Estimates, from a fitted model

# ML-estimated band gap [eV]; ML-estimated formation enthalpy [eV/at.]; ML-estimated high-frequency relative permittivity; ML-estimated melting temperature T_m [kelvins]
Sm0.97Y0.03Al3S6 is 2.70, -1.63, 5.8, 1500
K6ZnO4 is 3.04, -1.46, 2.86, 1000
Sr0.6Sn0.4S is 2.07, -1.61, 6.8, 1300
Al0.89Mn0.11N is 5.06, -1.55, 4.27, 2400
In0.2Sm0.8I3 is 2.50, -1.39, 4.85, 840
EuV1.9P0.1BiO8 (No. 141) is 2.67, -2.57, 4.52, 1600
Sr5.75Ba0.25OSe5 is 3.50, -2.39, 4.57, 2000
Co0.09Ga1.91O3 is 4.28, -2.21, 3.58, 1900